compound	space group	theory	result
lanthanum scandate (100) (Pnma) with a gallium oxide (0001) (R-3c) overlayer	-	ML-r²SCAN+rVV10 with HSE06 band edges	CBM of Ga₂O₃ relative to LaScO₃ -1.63 eV
Y₂FeBAs₂Ru	C2/m	ML-DFT-r2SCAN	universal anisotropy 0.52
C₅Mg₄Zn	P4/mmm	ML-DFT-r2SCAN	elastic constant C33 232 GPa
LaCuIrAl2	I-4m2	ML-DFT-r2SCAN	imaginary part of the interband dielectric function at 1.25 eV 25.4
Mn₄PdPt₃	I4/mmm	ML-DFT-r2SCAN	longitudinal speed of sound 4.75 km/s
Y₂Rh₄PdAs₃	P-4m2	ML-DFT-r2SCAN	mean imaginary part of the interband dielectric function from 800 to 2500 nm 35.2
Na₃Li₅Cl₈	R-3m	ML-DFT-r2SCAN	characteristic Debye temperature Θ 370 K
FrSm₂CuSe₄	Cmcm	ML-r²SCAN+rVV10 and r²SCAN	effective mass of the electron polaron 0.85 m_0